Crystal	Space group	Theory	Atomisation energy per atom [eV atom⁻¹]
Ni6Al3Si	#11	ML-DFT (r2SCAN)	4.88
V3In7Ga2Ag2Au26	#35	ML-DFT (r2SCAN)	3.43
V4Cr3Mn2	P-3m1	ML-DFT (r2SCAN)	4.04
V36InGe17C18	Cm	ML-DFT (r2SCAN)	5.66
Ba2ZnAu3Sn4	#115	ML-DFT (r2SCAN)	3.49
K9SiAg3Pt3F28	#143	ML-DFT (r2SCAN)	3.85
NbMnPt4	#47	ML-DFT (r2SCAN)	6.07
HfTaTe	Pnma	ML-DFT (r2SCAN)	5.90